Machine-learning estimates for materials that may not exist

ML-r2SCAN run on Rb2NaMgGaF8 (P2/c) finished: distance to the next valence band = 0.000 eV
ML-r2SCAN+rVV10 run on Cu8Ge2Bi2Te6S5 (P1) finished: distance to the next valence band = 0.072 eV